Approximate values from a learned model (not calculations).

We ran ML-r²SCAN with HSE06 band edges on the Co_{H} defect in beta-oxalic acid (C₂H₂O₄) (remark: further charges may be stable) and found that its transition level ε(+/0) measured from the VBM is 2.1 eV.
We ran ML-r²SCAN+rVV10 on C₁₆H₈Br₂N₂ (Cc, No. 9) and found that its predicted E_gap is 2.8 eV.
We ran ML-r2SCAN on CSc₂ (301) (Pnma, No. 62) and found that its work function φ is 3.2 eV.
We ran ML-r2SCAN on amorphous Cu₁₀Fe₇₀Si₂₀ (remark: a learned potential made the glass; the modulus is about 15% above a fully relaxed glass's) and found that its modulus of elasticity in tension is 150 GPa.
When HgCdPo2 (Pnma) is calculated with ML-HSE06+D3, the predicted E_gap is 0.1 eV.
We ran ML-r2SCAN on SiO₂/HfO₂ (amorphous, oxide dipole layer with Li/Zr = 50/50) (remark: a learned potential made the glass; this method failed a lab check; the HfO2 is largely crystalline) and found that its ΔVT is -0.56 V.
We ran ML-r²SCAN+rVV10 on the (20-1) surface of Si2PI5 (P21/c) (from the bulk band edges) and found that its VBM depth below vacuum is 6.0 eV.
We ran ML-r2SCAN on B₆Be₁₃Se₂Si₃ (P4̄m2, No. 115) and found that its shear modulus is 125 GPa.